Estimates, from a fitted model

# ML-estimated lattice constant a [Å]; ML-estimated Debye temperature [K]
Ba$_2$AgTiO$_6$ [I4/m] 6.004 358
ZrCuSi [P-62m] 5.799 448
Li(GeRh)$_2$ [P4/mbm] 6.51 338
Na4Be3As3IO12 [P-43n] 8.66 394